Learned estimates of DFT results for materials that may not exist (not simulated directly):

| Formula | Space group | Theory | Bulk modulus [GPa] |
|---|---|---|---|
| Sr2Mn6Te12MoO | Pnma | ML-r2SCAN meta-GGA | 36.8 |